Surrogate-model predictions

Task: estimate the estimated r2SCAN+rVV10 result for Im3̄m Ta(100)/Fm3̄m Cu(100).
Answer: work of separation W_sep 3.65 J/m^2

Q: What does estimated r2SCAN+rVV10 give for P63/m Nb3Te4(10-10) on Pm-3m TmMg(100)?
A: The work of separation W_sep is 2.19 J/m^2.

Q: What does estimated r2SCAN+rVV10 give for Pm3̄m NdCd(111)/P6₃/mmc Sc₂O₂S(0001) (remark: this method failed a lab check: work of separation)?
A: The work of separation W_sep is 1.04 J/m^2.

Task: estimate the estimated r2SCAN+rVV10 result for Pm3̄m ZrIr₃(100)/Fd3̄m MgCu₂(100).
Answer: work of separation W_sep 3.94 J/m^2

Q: What does estimated r2SCAN+rVV10 give for P6₃/mmc CaIn₂P₂(0001)/Pnma Sr₃GeO(100)?
A: The work of separation W_sep is 1.32 J/m^2.

Task: estimate the estimated r2SCAN+rVV10 result for P6̄m2 MoP(101̄0)/P4/mmm TiAlN₂(001) [rock salt (100)].
Answer: work of separation W_sep 2.42 J/m^2

Task: estimate the estimated r2SCAN+rVV10 result for I4̄2d AgAlS₂(101)/Fm3̄m CaO(100).
Answer: work of separation W_sep 0.87 J/m^2

Q: What does estimated r2SCAN+rVV10 give for Pnnm Pd2B(010) on F-43m GaAs(110) (remark: this method failed a lab check: work of separation)?
A: The work of separation W_sep is 1.49 J/m^2.

Task: estimate the estimated r2SCAN+rVV10 result for I4₁/a ZrGeO₄(001)/R3̄m CuCrO₂(112̄0).
Answer: work of separation W_sep 1.06 J/m^2

Q: What does estimated r2SCAN+rVV10 give for F4̄3m AlAs(100)/Pnma CaSnO₃(010)?
A: The work of separation W_sep is 2.44 J/m^2.

Task: estimate the estimated r2SCAN+rVV10 result for Pm3̄m BaNbO₃(100)/Ccce AuSn₄(110).
Answer: work of separation W_sep 1.05 J/m^2

Task: estimate the estimated r2SCAN+rVV10 result for Fm-3m Cs2PtCl6(100) on R-3m RbSmS2(0001).
Answer: work of separation W_sep 0.49 J/m^2